Machine-learning estimates, not calculations

Crystal & Theory & Remark & Work of separation [J/m²] \\
\hline
Ni₃P(110)/OsP₂(101) & ML-r²SCAN+rVV10 & this method failed a lab check: work of separation & 2.6 \\
AlTi₄N₃(0001)/Ti₃O(0001) & ML-r²SCAN+rVV10 & - & 4.7 \\
VRh₃(100)/Ir₃Si₄(100) & ML-r²SCAN+rVV10 & - & 4.4 \\
Nb₂GaC(0001)/HfMo₂(110) & ML-r²SCAN+rVV10 & - & 4.7 \\
Cmcm CaAg(010) on P63/mmc Ti(0001) & ML-r²SCAN+rVV10 & - & 2 \\
ScB₁₂(100)/ZrB₁₂(100) & ML-r²SCAN+rVV10 & - & 5.8 \\
Li₂Se(110)/KErS₂(101̄4) & ML-r²SCAN+rVV10 & - & 0.6 \\
Pm-3m ZrRh3(100) on Pnma Sb2S3(101) & ML-r²SCAN+rVV10 & this method failed a lab check: work of separation & 3.1 \\
P4/mmm NbIr(110) on Cmcm ZrSi2(021) & ML-r²SCAN+rVV10 & - & 4.2 \\
Sr₂Ta₂O₇(010)/rhombohedral CuAlO₂(011̄2) & ML-r²SCAN+rVV10 & - & 0.8 \\
TaRu(111)/CrB(111) & ML-r²SCAN+rVV10 & - & 4.6 \\
P63/mmc Nd(0001) on P-3m1 PtTe2(0001) & ML-r²SCAN+rVV10 & - & 1.8 \\
ZrSi₂(021)/PtS(101) & ML-r²SCAN+rVV10 & this method failed a lab check: work of separation & 2.1 \\
TiAl₃(001)/NiSb(101̄1) & ML-r²SCAN+rVV10 & - & 3.1 \\
Pm-3m NdHg(110) on Cmcm HfGe2(021) & ML-r²SCAN+rVV10 & - & 2 \\
Ni₃Sn₄(001)/Cs₂O(0001) & ML-r²SCAN+rVV10 & this method failed a lab check: work of separation & 0.5 \\